Estimated by a model fitted to DFT

ML-HSE gives Be_{Al}-H_{i} in α-Al2O3 a complex binding energy (positive if bound) for (Be_{Al}–H_{i})^{0} formed from Be_{Al}^{-} + H_{i}^{+} of 1.23 eV.
ML-predicted HSE predicts that Fe_{Zr}-V_{Zr} in monoclinic ZrO2 (remark: shallow levels aren't counted) has a (+/0) CTL below the CBM of 4.42 eV.
ML-estimated HSE gives F_{S}-Lu_{Mo} in molybdenite (MoS2) (space group P63/mmc) a complex binding energy (positive if bound) for (F_{S}–Lu_{Mo})^{0} formed from F_{S}^{+} + Lu_{Mo}^{-} of 1.31 eV.
estimated HSE gives Ba_{Ga}-H_{i} in wurtzite GaN a complex binding energy (positive if bound) for (Ba_{Ga}–H_{i})^{+} formed from Ba_{Ga}^{0} + H_{i}^{+} of 1.07 eV.
ML-predicted HSE gives K_{Al}-Y_{Al} in wurtzite AlN a complex binding energy (positive if bound) for (K_{Al}–Y_{Al})^{+} formed from K_{Al}^{+} + Y_{Al}^{0} of 0.21 eV.
ML-predicted HSE predicts that Ba_{Ga}-V_{Ga} in β-Ga2O3 (space group C2/m) has a complex binding energy (positive if bound) for (Ba_{Ga}–V_{Ga})^{4-} formed from Ba_{Ga}^{-} + V_{Ga}^{3-} of -0.12 eV.
ML-predicted r²SCAN gives diffusion of interstitial Hf in β-Si3N4 (singly positive) a migration barrier of 0.96 eV.
surrogate HSE gives the Cr interstitial next to the vanadium interstitial in zinc-blende BN a complex binding energy (positive if bound) for (Cr_{i}–vanadium_{i})^{3+} formed from Cr_{i}^{+} + vanadium_{i}^{2+} of -0.26 eV.
ML-predicted HSE gives Lu_{Hf}-Na_{i} in baddeleyite-type HfO2 a complex binding energy (positive if bound) for (Lu_{Hf}–Na_{i})^{+} formed from Lu_{Hf}^{0} + Na_{i}^{+} of 0.13 eV.
ML-estimated HSE gives Ga_{O}-S_{O} in α-quartz SiO2 (remark: shallow levels aren't counted) a (+/0) CTL above the VBM of 3.82 eV.
estimated HSE predicts that Sn_{Si}-Fe_{i} in diamond cubic Si (space group Fd-3m) has a complex binding energy (positive if bound) for (Sn_{Si}–Fe_{i})^{+} formed from Sn_{Si}^{0} + Fe_{i}^{+} of 0.04 eV.
ML-HSE predicts that Cl_{P}-Te_{P} in cubic GaP (remark: shallow levels aren't counted) has a (2+/+) CTL above the VBM of 1.12 eV.
ML-estimated HSE gives Fe_{La}-Ni_{i} in rhombohedral perovskite LaAlO3 (remark: shallow levels aren't counted) a (+/0) CTL above the VBM of 2.44 eV.
ML-estimated HSE gives Ga_{As}-F_{i} in zinc-blende GaAs a complex binding energy (positive if bound) for Fermi energy at mid-gap of 0.55 eV.
ML-HSE predicts that B on Sc's site next to interstitial H in cubic Sc2O3 (space group Ia-3) has a complex binding energy (positive if bound) for (B_{Sc}–H_{i})^{3-} formed from B_{Sc}^{2-} + H_{i}^{-} of 0.67 eV.
surrogate HSE gives Al_{C}-N_{C} in 4H-SiC (space group P63mc) a complex binding energy (positive if bound) for (Al_{C}–N_{C})^{0} formed from Al_{C}^{-} + N_{C}^{+} of 0.74 eV.
surrogate HSE gives Sn on Zn's site next to interstitial Fe in wurtzite ZnO (space group P63mc) (remark: shallow levels aren't counted) a (4+/3+) CTL above the VBM of 0.58 eV.
surrogate HSE gives Se_{P}-W_{In} in ZB InP a complex binding energy (positive if bound) for (Se_{P}–W_{In})^{0} formed from Se_{P}^{+} + W_{In}^{0} + e⁻ of 0.43 eV.
ML-predicted HSE predicts that Ca on Ti's site next to interstitial H in tetragonal SrTiO3 (space group I4/mcm) has a complex binding energy (positive if bound) for (Ca_{Ti}–H_{i})^{+} formed from Ca_{Ti}^{0} + H_{i}^{+} of 0.13 eV.
surrogate HSE gives O_{La}-Ta_{La} in hexagonal La2O3 (space group P-3m1) (remark: shallow levels aren't counted) a (3−/4−) CTL above the VBM of 4.69 eV.
ML-estimated HSE predicts that Fe on Hf's site next to Re on Zr's site in HfZrO4 (space group Pc) (an ordered alloy) has a complex binding energy (positive if bound) for (Fe_{Hf}–Re_{Zr})^{4+} formed from Fe_{Hf}^{+} + Re_{Zr}^{3+} of -0.37 eV.